Estimates for ideal, clean interfaces

WC(10$\bar{1}$0)/Pd$_3$Sn(111) stack by ML-estimated r2SCAN+rVV10 => work of separation 3.05 J/m²
Pb(111)/ScPd$_3$(111) stack by ML-estimated r2SCAN+rVV10 => work of separation 2.12 J/m²
R-3c Ni3C(11-23) on P63/mmc ScTe(10-11) by ML-estimated r2SCAN+rVV10 => work of separation 2.9 J/m²
NaTaO$_3$(001) (orthorhombic perovskite type) covered by Mo(110) by ML-estimated r2SCAN+rVV10 (remark: this method failed a lab check: a work of adhesion's change between two substrates) => work of separation 1.89 J/m²
Ti$_5$Se$_4$(110)/Ag$_2$SiO$_3$(001) stack by ML-estimated r2SCAN+rVV10 (remark: this method failed a lab check: work of separation) => work of separation 1.45 J/m²
cubic GaN(110)/Cu$_3$TaS$_4$(110) stack by ML-estimated r2SCAN+rVV10 => work of separation 0.98 J/m²
Si$_2$N$_2$O(110) (sinoite type) covered by Pd(001) by ML-estimated r2SCAN+rVV10 (remark: this method failed its lab check) => work of separation 1.99 J/m²
GeO$_2$(110) (rutile structure) covered by Ni(111) by ML-estimated r2SCAN+rVV10 (remark: this method failed a lab check: a work of adhesion's change between two substrates) => work of separation 1.49 J/m²